Ge0.875Sn0.125/Si0.15625Ge0.71875Sn0.125 on Ge(110) / ML-HSE06 + SOC (remark: this method failed a lab check) / Ec(second layer) - Ec(first layer): 0.1 eV